Machine-learned estimates follow: all values approximate what the named method would give, and none is a calculation or measurement. Some random noise has been added.

According to ML-r2SCAN+rVV10, the relaxed work of adhesion for the Pt(111)/IrO2(110) (rutile structure) stack with 3.8 atoms of fluorine per square nanometre between the layers (remark: this method has passed no lab check, and failed one on pairs that react) equals 1.3 J/m².
The predicted work of separation (relaxed separated slabs minus the joined interface, per unit area, with the impurity on its preferred side) for Au(111) in contact with AlF3(01-12) (rhombohedral trifluoride structure) across an interface containing 0.95 ML of chlorine (remark: this method failed a lab check: a work of adhesion's change between two substrates), using ML-r2SCAN+rVV10, is 0.37 J/m².
Turning to W(110) on IrO2(100) (rutile structure) with 1.2e15 atoms/cm² of aluminum where the two meet (remark: this method has passed no lab check, and failed one on pairs that react), the ML-r2SCAN+rVV10 relaxed separation work amounts to 3.0 J/m².
Property: impurity-modified work of separation; system: Al(001) on SrVO3(110) (cubic perovskite structure) with nitrogen at 12.1 atoms per nm² trapped beneath the film (remark: not checked against measurements); ML-r²SCAN value: about 1.7 J/m².
Applied to Au(001) on NaF(001) (rock salt structure) with a sheet density of 1.2e15 aluminum atoms per cm² where the two meet (remark: not checked against measurements), ML-r²SCAN gives the relaxed work of separation as 0.21 J/m².
As for a layer of Sb(0001) on a substrate of TiSi(210) (FeB structure) with sulfur at 1.67 monolayer coverage sandwiched between them (remark: this method has passed no lab check, and failed one on pairs that react), the work of adhesion (energy per area to part the interface into relaxed surfaces, leaving the impurity where the energy is lower) with ML-r2SCAN+rVV10 comes out at about 0.5 J/m².
ML-r²SCAN | N-terminated TaN(0001) (tungsten carbide structure) covered first with fluorine at 0.86 monolayer coverage and then with In(101) (remark: not checked against measurements) | work of separation | about 1.6 J/m²
For the film-substrate work of separation (including relaxation, with the impurity remaining on the surface where it is more stable) for an interface holding boron impurities at 8.4e14 cm⁻² between Cr(110) and VSi-terminated V3Si(001) (A15 structure) (remark: this method has passed no lab check, and failed one on pairs that react), the ML-r2SCAN+rVV10 value is about 4.8 J/m².
At the ML-r2SCAN+rVV10 level, the work of adhesion (energy per area to part the interface into relaxed surfaces, leaving the impurity where the energy is lower) for Pd(001)/SrMoO3(110) (cubic perovskite structure) with 3.4e14 atoms/cm² of hydrogen between film and substrate (remark: this method has passed no lab check, and failed one on pairs that react) is 1.7 J/m².
The work of separation (relaxed separated slabs minus the joined interface, per unit area, with the impurity on its preferred side) obtained with ML-r²SCAN for an overlayer of Pd(001) on SnO2(110) (rutile structure) with magnesium at a coverage of 0.45 ML at the buried interface (remark: not checked against measurements) is 1.8 J/m².
